Machine-learning estimates, not calculations

compound	symmetry	system	method	remark	result
cubic AlAs	-	vanadium in an interstitial position adjacent to a Hf dopant on an Al site	surrogate HSE06	shallow levels aren't counted	(2+/+) double donor level above the valence band 1.22 eV
HfZrO4	Pc	Y dopant on a Zr site adjacent to a B dopant on a Hf site (Y_Zr–B_Hf), alloy in an ordered configuration	estimated HSE06	shallow levels aren't counted	(0/2−) transition level above the valence band 1.43 eV
HfO2	Pca2_1	Sc dopant on a Hf site adjacent to a Ca dopant on a Hf site (Sc_Hf–Ca_Hf)	ML-predicted HSE06	shallow levels aren't counted	(−/3−) transition level above the valence band 1.53 eV
zincite (ZnO)	-	Mn in an interstitial position adjacent to a Zn vacancy (Mn_i–V_Zn)	ML-HSE06	shallow levels aren't counted	(3+/2+) triple donor level above the valence band 0.42 eV
beta-Ga2O3	C2/m	Cd on Ga's site next to interstitial H	surrogate HSE06	shallow levels aren't counted	(+/0) donor level above the valence band 0.57 eV
quartz (SiO2)	P3_221	O self-interstitial adjacent to an Al dopant on a Si site (O_i–Al_Si)	surrogate HSE06	shallow levels aren't counted	(−/3−) transition level above the valence band 5.19 eV
C	Fd-3m	S on C's site next to interstitial Be	ML-predicted HSE06	shallow levels aren't counted	(2+/+) double donor level above the valence band 2.24 eV
hexagonal La2O3	P-3m1	Y dopant on a La site adjacent to a S dopant on an O site (Y_La–S_O)	surrogate HSE06	shallow levels aren't counted	(4+/2+) transition level above the valence band 1.52 eV
rutile GeO2	P4_2/mnm	Lu dopant on a Ge site adjacent to an In dopant on a Ge site (Lu_Ge–In_Ge)	ML-HSE06	shallow levels aren't counted	(+/0) donor level above the valence band 0.19 eV
h-BN	P63/mmc	C on N's site next to Zn on B's site	surrogate HSE06	shallow levels aren't counted	(−/2−) double acceptor level above the valence band 3.95 eV
wurtzite AlN	-	Mg dopant on an Al site adjacent to a Cl dopant on a N site (Mg_Al–Cl_N)	ML-HSE06	shallow levels aren't counted	(+/0) donor level above the valence band 5.26 eV
tetragonal rutile SnO2	-	Be in an interstitial position adjacent to a Sb dopant on a Sn site (Be_i–Sb_Sn)	ML-estimated HSE06	shallow levels aren't counted	(3+/+) transition level above the valence band 2.67 eV
MgO	Fm-3m	Cd dopant on a Mg site adjacent to a Br dopant on an O site (Cd_Mg–Br_O)	ML-HSE06	shallow levels aren't counted	(+/0) donor level above the valence band 5.72 eV
wurtzite GaN	P6_3mc	Ga self-interstitial adjacent to a Zr dopant on a Ga site (Ga_i–Zr_Ga)	ML-predicted HSE06	shallow levels aren't counted	(4+/2+) transition level above the valence band 1.52 eV
zincblende GaSb	-	N dopant on a Sb site adjacent to a C dopant on a Ga site (N_Sb–C_Ga)	surrogate HSE06	shallow levels aren't counted	(+/0) donor level above the valence band 0.26 eV
ZnTe	F-43m	S on Te's site next to Sn on Zn's site	surrogate HSE06	shallow levels aren't counted	(2+/0) transition level above the valence band 0.8 eV
β-Si3N4	-	Si-on-N antisite adjacent to an In dopant on a Si site (Si_N–In_Si)	ML-predicted HSE06	shallow levels aren't counted	(4+/3+) transition level above the valence band 0.51 eV
cubic Sc2O3	Ia-3	Al on Sc's site next to B on Sc's site	ML-HSE06	shallow levels aren't counted	(+/0) donor level above the valence band 0.86 eV
4H-SiC	P63mc	Te on Si's site next to Te on Si's site	ML-HSE06	shallow levels aren't counted	(4+/2+) transition level above the valence band 1.21 eV
corundum (Al2O3)	-	Sn dopant on an Al site adjacent to a C dopant on an Al site (Sn_Al–C_Al)	estimated HSE06	shallow levels aren't counted	(2+/+) double donor level above the valence band 4.38 eV
2H-MoS2	P6_3/mmc	Nb dopant on a Mo site adjacent to a Li dopant on a Mo site (Nb_Mo–Li_Mo)	ML-HSE06	shallow levels aren't counted	acceptor ionization energy (0/−) 0.2 eV
tetragonal SrTiO3	-	Si dopant on an O site adjacent to a Ba dopant on a Ti site (Si_O–Ba_Ti)	estimated HSE06	shallow levels aren't counted	(0/2−) transition level above the valence band 2.57 eV
monoclinic ZrO2	-	H in an interstitial position adjacent to a Se dopant on an O site (H_i–Se_O)	ML-estimated HSE06	shallow levels aren't counted	(+/−) transition level above the valence band 4 eV
C-type Y2O3	-	H in an interstitial position adjacent to a Ga dopant on an Y site (H_i–Ga_Y)	estimated HSE06	shallow levels aren't counted	(+/−) transition level above the valence band 3.58 eV